ML estimates for real and hypothetical materials (not calculations):

Compound, Functional, Remark, ΔEv (AlAs0.625P0.375 relative to In0.1875Ga0.8125As) [eV]
"AlAs0.625P0.375/In0.1875Ga0.8125As heterostructure, coherently strained to (001)-oriented GaAs", ML-HSE06 + SOC, this method failed a lab check, -0.79